A neutral Se vacancy in Si2Se3S (P4bm) (Se-rich) was studied in ML-r2SCAN+rVV10, where its formation energy equals 1.9 eV. A neutral Cu-site vacancy (VCu) in Cu6Ni (No. 166) (copper-rich environment) was studied in ML-r2SCAN, where its formation energy equals 1.0 eV. A neutral O-site vacancy (VO) in ZrTiPbO6 (No. 162) (oxygen-rich environment) was studied in ML-HSE06, where its formation energy equals 2.0 eV. A neutral Ti vacancy in Ti4V2Mo (R-3m) (Ti-rich) was studied in ML-r2SCAN, where its formation energy equals 2.1 eV.